Surrogate-model predictions

According to ML-HSE06, the -1 state of interstitial P atoms in WS2 [P63/mmc] (bulk 2H) has a migration barrier of 1 eV.
At the ML-estimated HSE06 level, the first-neighbour pair formed by the H interstitial and C at an interstitial site in baddeleyite-type HfO2 shows a binding energy of the neutral pair of 3.05 eV.
According to ML-predicted HSE06, K on Be's site next to Li on Be's site in wurtzite BeO [P63mc] has a fixed-charge binding energy (q = 0) of 1.28 eV.
According to ML-predicted r2SCAN, vacancy-assisted Se on O sites (with V_O) carrying total charge +2 in rock-salt MgO has a rate-limiting migration barrier of 2.8 eV.
According to estimated HSE06, substitutional C on the O site adjacent to the Hf monovacancy in zircon-type HfSiO4 has a reaction energy gain for C_O(-2) + v_Hf(-4) → C_O–v_Hf(-6) of -2.15 eV.
According to estimated r2SCAN, interstitial F with charge +1 in MoS2 (bulk 2H) has a migration enthalpy of 1.27 eV.
At the ML-estimated HSE06 level, the first-neighbour pair formed by O at a site normally held by C and Cl substituting for C in 4H-SiC shows a fixed-charge binding energy (q = +5) of -2.2 eV.
According to ML-predicted HSE06, the O-on-N substitution in the first coordination shell of the Sn_Al substitutional defect in w-AlN has a defect-pair binding energy for O_N(+1) + Sn_Al(+1) → O_N–Sn_Al(+2) of -0.88 eV.
According to ML-estimated HSE06, Ca on In's site next to interstitial Mn in zinc-blende InP (remark: shallow levels aren't counted) has a thermodynamic +1/0 level above the valence band of 0.86 eV.
At the ML-estimated HSE06 level, a complex of hafnium substituting for gallium and a gallium vacancy in wurtzite GaN shows a binding energy (positive if they attract) (Fermi level at mid-gap) of 1.26 eV.
At the surrogate HSE06 level, the Be_In-N_O pair in bixbyite In2O3 [Ia-3] (remark: shallow levels aren't counted) shows a charge transition level (+1/-1) below the conduction band minimum of 0.2 eV.
According to ML-r2SCAN, Co in interstitial configuration in the +2 charge state in ZrO2 (tetragonal) has a migration barrier of 2.26 eV.
According to ML-predicted HSE06, the O_As-S_As complex in zinc-blende AlAs has a binding energy (positive if they attract) (O_As(-1) + S_As(+1) → O_As–S_As(0)) of 0.87 eV.
At the ML-predicted HSE06 level, a complex of a Be_i interstitial and interstitial Cl in diamond (C) (remark: shallow levels aren't counted) shows a +1/0 ionization level above the VBM of 3.24 eV.
At the ML-HSE06 level, a complex of Ga replacing a Si atom and S at a Ge site in zinc-blende SiGe [F-43m] (an ordered alloy) shows a binding energy (positive if they attract) (Fermi level at mid-gap) of 1.19 eV.
According to ML-predicted HSE06, a nearest-neighbor pair of an extra, interstitial copper atom and interstitial copper in rutile TiO2 has a neutral binding energy of 0.38 eV.
At the ML-predicted HSE06 level, a single Cl atom replacing As and Ge occupying one B site side by side in zinc-blende BAs shows a defect-pair binding energy for Cl_As(0) + Ge_B(+1) → Cl_As–Ge_B(+1) of 0.75 eV.
At the ML-HSE06 level, a nearest-neighbor pair of Na on the Ga site and Mo in place of one Ga atom in β-Ga2O3 (remark: shallow levels aren't counted) shows a ε(0/-1) above the valence band maximum of 2.82 eV.
At the ML-estimated HSE06 level, interstitial Ti atoms in the +3 charge state in Y2O3 [Ia-3] (bixbyite) shows an energy barrier for diffusion (excluding formation) of 1.98 eV.
According to surrogate r2SCAN, the Fe_C–V_C complex in rock-salt TaC has an energy barrier for diffusion (excluding formation) of 5.52 eV.
At the ML-estimated HSE06 level, substitutional Hf on the Al site and one Cd atom in place of a host Al atom on neighbouring sites in theta-Al2O3 shows a pair binding energy at total charge 0 of 0.65 eV.
At the estimated HSE06 level, the Ba_Hf-C_O pair in HfZrO4 [Pc] (an ordered alloy) shows a binding energy (positive if they attract) (Ba_Hf(-2) + C_O(+4) → Ba_Hf–C_O(+2)) of 2.43 eV.
According to ML-HSE06, the nearest-neighbour pair of an interstitial K atom and a single Nb atom replacing Ga in InGaZnO4 [P2/m] (an ordered alloy) has a binding energy of the complex formed via Nb_Ga(+2) + K_i(+1) → Nb_Ga–K_i(+3) of -0.57 eV.
According to ML-estimated HSE06, a complex of a vacancy on the oxygen site and an extra, interstitial cobalt atom in bixbyite Sc2O3 (remark: shallow levels aren't counted) has a thermodynamic charge transition level (-1/-2) from the valence band of 5.61 eV.